Estimated by a model fitted to DFT

corundum (Al2O3), Co_i defect immediately neighbouring one Zn atom in place of a host Al atom; estimated HSE06; complex binding energy, Zn_Al(0) + Co_i(+2) → Zn_Al–Co_i(+2) 1.52 eV
rutile GeO2, Sc replacing a Ge atom next to substitutional Se on the O sublattice; estimated HSE06; pair binding energy at total charge +1 1.23 eV
In0.5Ga0.5As, with In and Ga in alternate (001) planes (the real alloy is mostly random), Ag_Ga-F_As pair; ML-predicted HSE06; binding energy evaluated at the valence band's top 1.52 eV
diamond, one Sn atom in place of a host C atom adjacent to F at a site normally held by C; ML-HSE06; binding energy for E_F pinned at the conduction band's bottom 5.1 eV